Machine-learning estimates, not calculations

formula	case	theory	remark	transition level above valence band (+1/0) [eV]
AlAs	(Hᵢ + Nb_Al) complex	ML-DFT-HSE06	shallow levels aren't counted	1.06